Machine-learning estimates, not calculations

Q: What does ML-predicted r2SCAN+rVV10 give for ThGe (100) [Fm-3m] grown on BaAgP (10-10) [P6_3/mmc] (remark: this method failed a lab check: work of separation)?
A: The work of separation W_sep is 1.3 J/m2.

Q: What does ML-predicted r2SCAN+rVV10 give for CdZnTe2 (001) [P-4m2] [zincblende (100)] grown on ZnIn2Te4 (100) [I-4]?
A: The work of separation W_sep is 0.42 J/m2.

Task: estimate the ML-predicted r2SCAN+rVV10 result for Pt (111) on HfC (001) (rock salt structure) (remark: this method has passed no lab check, and failed one on pairs that react).
Answer: work of separation W_sep 3.63 J/m2

Q: What does ML-predicted r2SCAN+rVV10 give for SrMoO4 (101) [I4_1/a] grown on LiBr (100) [Fm-3m]?
A: The work of separation W_sep is 0.42 J/m2.

Q: What does ML-predicted r2SCAN+rVV10 give for Pnma IrSi(101) on Im-3m V(110)?
A: The work of separation W_sep is 4.87 J/m2.

Task: estimate the ML-predicted r2SCAN+rVV10 result for Ti2InN (10-10) [P6_3/mmc] grown on LaSn3 (100) [Pm-3m].
Answer: work of separation W_sep 1.46 J/m2

Task: estimate the ML-predicted r2SCAN+rVV10 result for TaB (111) [Cmcm] grown on SrSn2As2 (0001) [R-3m].
Answer: work of separation W_sep 1.51 J/m2

Task: estimate the ML-predicted r2SCAN+rVV10 result for Ni2In3 (10-10) [P-3m1] grown on Al (111) [Fm-3m].
Answer: work of separation W_sep 2.42 J/m2

Q: What does ML-predicted r2SCAN+rVV10 give for Mo2N (001) [I4_1/amd] grown on LuNiSb (110) [F-43m] (remark: this method failed a lab check: work of separation)?
A: The work of separation W_sep is 2.4 J/m2.

Task: estimate the ML-predicted r2SCAN+rVV10 result for SrTiO3 (110) [Pm-3m] grown on LaN (100) [Fm-3m].
Answer: work of separation W_sep 0.9 J/m2

Task: estimate the ML-predicted r2SCAN+rVV10 result for Ba2ZrS4 (001) [I4/mmm] grown on In2O3 (100) [Ia-3].
Answer: work of separation W_sep 1.41 J/m2

Task: estimate the ML-predicted r2SCAN+rVV10 result for R-3m Sb(0001) on I-42d CuPN2(110) (remark: this method failed a lab check: work of separation).
Answer: work of separation W_sep 0.7 J/m2

Task: estimate the ML-predicted r2SCAN+rVV10 result for Ir (110) [Fm-3m] grown on La10Si8O3 (10-10) [P6/mmm].
Answer: work of separation W_sep 4.08 J/m2

Task: estimate the ML-predicted r2SCAN+rVV10 result for LaRu2 (100) [Fd-3m] grown on HoHg (110) [Pm-3m].
Answer: work of separation W_sep 2.86 J/m2

Q: What does ML-predicted r2SCAN+rVV10 give for Pm (0001) [P6_3/mmc] grown on Li2AgSb (110) [F-43m] (remark: this method failed a lab check: work of separation)?
A: The work of separation W_sep is 1.73 J/m2.

Q: What does ML-predicted r2SCAN+rVV10 give for Fd-3m YNi2(111) on Cmcm Zr3AlN(001)?
A: The work of separation W_sep is 2.79 J/m2.